amorphous N57Y24Hf11La8 oxide by ML-r2SCAN+rVV10 (remark: a learned potential made the glass) → ρ 4.9 g cm⁻³
amorphous SiAlYO<sub>x</sub> (Si:Al:Y = 78:14:8) by an ML model of a learned potential → ρ 2.5 g cm⁻³